Machine-learning estimates, not calculations

With ML-predicted HSE06, we obtain for Al substituting for Ge next to Nb at a Ge site in rutile GeO2 a binding energy for all-neutral constituents of 4 eV.
Calculations on Cl on O's site next to P on Al's site in theta-Al2O3 (C2/m) with ML-HSE06 yield a binding energy of the complex formed via Cl_O(+1) + P_Al(-2) → Cl_O–P_Al(-1) of 2.43 eV.
Calculations on the As_O-Be_Si pair in alpha-quartz SiO2 (P3221) with ML-HSE06 yield a complex binding energy, As_O(-1) + Be_Si(-2) → As_O–Be_Si(-3) of -1.28 eV.
Calculations on the 1NN complex of Cu at an interstitial site with substitutional Sn on the Ga site in zinc-blende GaAs (F-43m) with ML-predicted HSE06 yield a binding energy of the +2 complex of -0.27 eV.
Calculations on Li on the Ga sublattice in the first coordination shell of substitutional Y on the Ga site in wurtzite GaN with surrogate HSE06 yield a binding energy of the 0 complex of 0.35 eV.
With ML-predicted HSE06, we obtain for substitutional Sn on the Hf site adjacent to the P-on-Hf substitution in monoclinic HfO2 a stabilization energy of the pair in P_Hf(-1) + Sn_Hf(0) → P_Hf–Sn_Hf(-1) of 0.27 eV.
With ML-HSE06, we obtain for a complex of hafnium on the scandium site and a Li_i interstitial in bixbyite Sc2O3 a E_B (neutral) of 0.86 eV.
Calculations on the nearest-neighbour pair of substitutional As on the Mg site and Cu at an interstitial site in periclase (MgO) with surrogate HSE06 yield a binding energy (positive if they attract) (between neutral defects) of 2.79 eV.
Calculations on Y occupying one Ca site directly beside As substituting for F in fluorite CaF2 with ML-estimated HSE06 yield a binding energy evaluated at mid-gap of 0.89 eV.
With ML-HSE06, we obtain for Al substituting for Zr directly beside Sb at a site normally held by Zr in monoclinic ZrO2 (P21/c) a binding energy (positive if they attract) (Al_Zr(+1) + Sb_Zr(+1) → Al_Zr–Sb_Zr(+2)) of 0.12 eV.
With estimated HSE06, we obtain for the nearest-neighbour pair of interstitial F and an extra N atom between lattice sites in silicon a complex binding energy, F_i(+1) + N_i(-1) → F_i–N_i(0) of 2.15 eV.
With surrogate HSE06, we obtain for Li occupying one Zn site and Ga substituting for O on neighbouring sites in wurtzite ZnO (P63mc) a binding energy (positive if they attract) (Ga_O(+3) + Li_Zn(0) + h⁺ → Ga_O–Li_Zn(+4)) of 3.32 eV.
With ML-estimated HSE06, we obtain for Nb on the La sublattice adjacent to one Si atom in place of a host La atom in hexagonal La2O3 a binding energy associated with Nb_La(+1) + Si_La(+1) → Nb_La–Si_La(+2) of 0.36 eV.
Calculations on a nearest-neighbor pair of interstitial Fe and a Mg_Ti substitution in rutile TiO2 (P42/mnm) with estimated HSE06 yield a fixed-charge binding energy (q = +3) of 0.52 eV.
With ML-HSE06, we obtain for a Mg atom occupying a B site beside a C atom occupying a N site in h-BN (P63/mmc) a complex binding energy, C_N(0) + Mg_B(0) → C_N–Mg_B(0) of 1.25 eV.
Calculations on interstitial lithium beside scandium in place of one indium atom in bixbyite In2O3 (Ia-3) with ML-HSE06 yield a binding energy at E_F = the host's own trapped hole's level of -0.13 eV.
With ML-HSE06, we obtain for the B_Ge-Ni_i complex in α-Ge a binding energy with pair and constituents neutral of 0.3 eV.
Calculations on the Cl_O-Sc_Ga complex in beta-Ga2O3 (C2/m) with surrogate HSE06 yield a binding energy with pair and constituents neutral of -0.13 eV.
With ML-HSE06, we obtain for the O monovacancy adjacent to Zn occupying one Si site in orthorhombic Si2N2O a pair binding energy (Zn_Si(-2) + v_O(0) → Zn_Si–v_O(-2)) of 1.04 eV.
With ML-HSE06, we obtain for K in place of one Sn atom paired with a Be atom at an interstitial site in litharge-type SnO a binding energy (positive if they attract) (K_Sn(-1) + Be_i(+2) → K_Sn–Be_i(+1)) of 0.75 eV.
With estimated HSE06, we obtain for Sn substituting for C adjacent to an interstitial Cr atom in 4H-SiC (P63mc) a complex binding energy with E_F at mid-gap of 0.45 eV.
Calculations on a complex of a Mg_Zn substitution and a Be_i interstitial in zinc-blende ZnSe with ML-predicted HSE06 yield a neutral complex dissociation energy of 0.14 eV.
Calculations on B on the In sublattice and Si occupying one In site on neighbouring sites in zinc-blende InP with ML-estimated HSE06 yield a binding energy of the neutral pair of -0.09 eV.
With ML-predicted HSE06, we obtain for Nb on Mo's site next to interstitial Li in 2H-MoS2 an energy gain upon Nb_Mo(-1) + Li_i(+1) → Nb_Mo–Li_i(0) of 0.37 eV.
Calculations on As replacing a Te atom next to Ba on the Cd site in zinc-blende CdTe with surrogate HSE06 yield a binding energy evaluated at the conduction band's bottom of 0.25 eV.
Calculations on Al substituting for C paired with a K atom at an interstitial site in diamond with ML-HSE06 yield a binding energy (positive if they attract) (between neutral defects) of 5.68 eV.
With ML-HSE06, we obtain for the Pd_Si-Cu_i complex in SiGe, ordered as zinc blende (the real alloy is random) a charge-conserving binding energy for Pd_Si(0) + Cu_i(+1) → Pd_Si–Cu_i(+1) of 0.44 eV.